La2WN2O11 is characterized by a room-temperature ML-estimated energy gap of 3.2 eV.
The material of interest, Li2.75As0.7Se0.25, has an ML-estimated thermal conductivity of 7.6 W/mK.
Nominal ML-estimated Poisson's ratio of KSr2ClO6: 0.29
Among its properties, PtSi0.2As1.8 has an ML-estimated formation enthalpy of -0.53 eV atom⁻¹.